Surrogate-model predictions

Task: estimate the ML-estimated r²SCAN+rVV10 result for Pm-3m LaCd(100) on Fm-3m Cu(100).
Answer: work of separation W$_{sep}$ 2.4 J m-2

Q: What does ML-estimated r²SCAN+rVV10 give for a Co$_{2}$MnGa(110) (Fm-3m)/LaPd$_{3}$(111) (Pm-3m) stack?
A: The work of separation W$_{sep}$ is 3.1 J m-2.

Q: What does ML-estimated r²SCAN+rVV10 give for a nickel(II) sulfide (02-21) (R3m)/RbTmO$_{2}$(10-14) (R-3m) stack (remark: this method failed a lab check: work of separation)?
A: The work of separation W$_{sep}$ is 0.8 J m-2.

Task: estimate the ML-estimated r²SCAN+rVV10 result for a Cu$_{3}$Al(100) (Pmmn)/CoPt(100) (P4/mmm) stack.
Answer: work of separation W$_{sep}$ 3.7 J m-2